Estimates for ideal, clean interfaces

| crystal | method | work of separation [J/m²] |
|---|---|---|
| CuS<sub>2</sub> (100)/TbAs (100) interface | ML-r2SCAN+rVV10 | 1.1 |
| CdAs<sub>2</sub> (100)/BaTe<sub>3</sub> (101) interface | ML-r2SCAN+rVV10 | 0.85 |